ML-r²SCAN+rVV10 gives Fm-3m Pt(100) on P63/mmc Ti3SiC2(10-12) a minimum distance across the interface d<sub>min</sub> of 2.07 angstrom.